Q: What does ML-r2SCAN with HSE06 band edges give for Tm_Hg in ZnHgS2 in Pmn21, no. 31 (in the growth that favours it most) (remark: further charges may be stable)?
A: The formation energy with Fermi level in mid gap is 0.7 eV.

Task: estimate the ML-r2SCAN+rVV10 with HSE06 band edges result for Vac_Se in Ga7AsSe20 in Cm, no. 8 (in the growth that favours it most) (remark: further charges may be stable).
Answer: formation energy with Fermi level in mid gap 0.7 eV

Task: estimate the ML model of the study of a defect (r2SCAN, against HSE06's band edges) result for Sm on Mo's site in CaMo2O7 in P21 (remark: further charges may be stable).
Answer: defect's formation energy in mid-gap, under the growth that favours it 5.1 eV

Task: estimate the ML model of the study of a defect (r2SCAN+rVV10, against HSE06's band edges, with one trapped carrier's self-interaction removed) result for H_i in Bi2OS2 in P4/nmm, no. 129 (remark: further charges may be stable).
Answer: defect's formation energy in mid-gap, under the growth that favours it 0.5 eV

Q: What does an ML model of the study of a defect (r2SCAN+rVV10, against HSE06's band edges) give for H_i in Y4Ge3Bi2Se8S4 in P-1, no. 2 (remark: further charges may be stable)?
A: The defect's formation energy in mid-gap, under the growth that favours it is 1.1 eV.

Task: estimate the ML model of the study of a defect (r2SCAN+rVV10, against HSE06's band edges, with one trapped carrier's self-interaction removed) result for Sb_P in PNF2 in Cmc21, no. 36 (remark: further charges may be stable).
Answer: defect's formation energy in mid-gap, under the growth that favours it 2.2 eV

Q: What does an ML model of the study of a defect (r2SCAN, against HSE06's band edges, with one trapped carrier's self-interaction removed) give for Nb_Ti in Ti3Sr4O10 in I4/mmm, no. 139 (remark: further charges may be stable)?
A: The defect's formation energy in mid-gap, under the growth that favours it is -1.0 eV.

Task: estimate the ML-r2SCAN with HSE06 band edges result for Al on Be's site in CdBe2Se3 in Fdd2 (in the growth that favours it most) (remark: further charges may be stable).
Answer: formation energy with Fermi level in mid gap 0.2 eV

Q: What does ML-r2SCAN with HSE06 band edges give for Si_Se in MgCu2Se2 in P-3m1, no. 164 (in the growth that favours it most) (remark: further charges may be stable)?
A: The formation energy with Fermi level in mid gap is 2.9 eV.

Task: estimate the ML model of the study of a defect (r2SCAN+rVV10, against HSE06's band edges) result for interstitial Cl in SrSn2S3 in P21/m (remark: further charges may be stable).
Answer: defect's formation energy in mid-gap, under the growth that favours it 1.8 eV

Q: What does ML-r2SCAN with HSE06 band edges give for P_Si in RaSiP2 in C2/c, no. 15 (in the growth that favours it most) (remark: further charges may be stable)?
A: The formation energy with Fermi level in mid gap is 0.6 eV.

Task: estimate the ML model of the study of a defect (r2SCAN+rVV10, against HSE06's band edges) result for H_i in PdSiSe in Pca21, no. 29 (remark: further charges may be stable).
Answer: defect's formation energy in mid-gap, under the growth that favours it 1.2 eV

Task: estimate the ML-r2SCAN+rVV10 with HSE06 band edges result for N_Te in Cd2Mg2TeSe3 in C2, no. 5 (in the growth that favours it most) (remark: further charges may be stable).
Answer: formation energy with Fermi level in mid gap 2.3 eV

Task: estimate the ML-r2SCAN+rVV10 with HSE06 band edges result for Vac_Se in Mg3CdSe4 in P-4m2, no. 115 (in the growth that favours it most) (remark: further charges may be stable).
Answer: formation energy with Fermi level in mid gap 1.9 eV

Task: estimate the ML-r2SCAN with HSE06 band edges result for Ca_Ba in CaBa2BN3 in P4/mmm, no. 123 (in the growth that favours it most) (remark: further charges may be stable).
Answer: formation energy with Fermi level in mid gap 0.1 eV

Q: What does ML-r2SCAN with HSE06 band edges give for Ag_O in strontium tungstate in P4/nbm, no. 125 (in the growth that favours it most) (remark: further charges may be stable)?
A: The formation energy with Fermi level in mid gap is 2.2 eV.

Task: estimate the ML model of the study of a defect (r2SCAN, against HSE06's band edges) result for Ge_Se in SnP2Se6 in R3, no. 146 (remark: further charges may be stable).
Answer: defect's formation energy in mid-gap, under the growth that favours it 1.5 eV

Task: estimate the ML model of the study of a defect (r2SCAN+rVV10, against HSE06's band edges, with one trapped carrier's self-interaction removed) result for Li_Sr in Sr3Se2Br2 in R-3m, no. 166 (remark: further charges may be stable).
Answer: defect's formation energy in mid-gap, under the growth that favours it 0.6 eV

Q: What does an ML model of the study of a defect (r2SCAN+rVV10, against HSE06's band edges) give for F on Te's site in Bi3InTe6 in R3m (remark: further charges may be stable)?
A: The defect's formation energy in mid-gap, under the growth that favours it is 0.9 eV.

Q: What does ML-r2SCAN with HSE06 band edges give for In_i in Al24InSc7N32 in Cmm2, no. 35 (in the growth that favours it most) (remark: further charges may be stable)?
A: The formation energy with Fermi level in mid gap is 5.5 eV.

Task: estimate the ML-r2SCAN with HSE06 band edges result for Cl_S in Li2B6WS13 in P61, no. 169 (in the growth that favours it most) (remark: further charges may be stable).
Answer: formation energy with Fermi level in mid gap 0.9 eV

Task: estimate the ML-r2SCAN+rVV10 with HSE06 band edges result for C_As in AlCdAsSe in R3m, no. 160 (in the growth that favours it most) (remark: further charges may be stable).
Answer: formation energy with Fermi level in mid gap 2.0 eV

Task: estimate the ML model of the study of a defect (r2SCAN, against HSE06's band edges) result for La_Ge in chalcopyrite magnesium germanium arsenide (remark: further charges may be stable).
Answer: defect's formation energy in mid-gap, under the growth that favours it 2.7 eV

Q: What does ML-r2SCAN+rVV10 with HSE06 band edges give for Ca vacancy in SrCa2S3 in P-3m1 (in the growth that favours it most) (remark: further charges may be stable)?
A: The formation energy with Fermi level in mid gap is 1.3 eV.